Learned estimates of DFT results for possibly hypothetical materials

[ML-DFT-r2SCAN] FeY₄Si₁₂ in Im3̄m, No. 229: shear wave velocity = 3.90 km/s
[ML-DFT-r2SCAN] Rh₄ZnSc₂Ca in R3̄m, No. 166: shear wave velocity = 2.59 km/s
[ML-DFT-r2SCAN] Sn₂Rh₃Ge₄ in C2/m, No. 12: shear wave velocity = 2.42 km/s
[ML-r²SCAN+U] V₂S₃O₁₂ in R3̄, No. 148: shear wave velocity = 3.74 km/s